Please note that all values here are machine-learned estimates of the indicated method's results, not actual calculations or measurements. Some random noise has been added.

Question: For an overlayer of Ni(111) on polar orthorhombic hafnia-type ZrO2(100) with 7.8e14 atoms/cm² of H at the buried interface (remark: this method failed a lab check: a work of adhesion's change between two substrates), what is the relaxed interfacial work of separation in ML-estimated r2SCAN+rVV10? Answer: 0.85 J/m².
Applied to Se on the Si sublattice at the Si(110) face beneath a layer of Y (remark: an idealized interface), ML-estimated r2SCAN gives the interface segregation energy (referenced to the dopant inside the semiconductor, negative if the best interface site attracts it) as -2.91 eV.
Density functional theory with ML-estimated r2SCAN puts the relaxed work of separation (cost per unit area of detaching the film, with the impurity on the more favourable face) for the Pt(111)-on-LiCl(110) (rock salt structure) interface carrying Mg at 0.27 monolayer coverage (remark: not checked against measurements) at 1.0 J/m2.
Estimated solute segregation energy (energy with the dopant at its preferred interface site less that with it in the semiconductor) for a substitutional B atom in the interfacial region of Ti5Sn3/Si(111) (remark: an idealized interface) (ML-estimated r2SCAN): -1.26 eV.
We report the ML-estimated HSE06 binding energy for the centre in zinc-blende ZnS resulting from the capture of one Ta atom in an interstitial position by the S vacancy (remark: all defects neutral) as about 3.2 eV.
Going by ML-estimated HSE06, the defect binding energy (pair and separate parts all uncharged, positive means bound) for a single Zn interstitial in the first coordination shell of S at an interstitial site in SiGe, ordered as zinc blende (the real alloy is random) should be 0.8 eV.
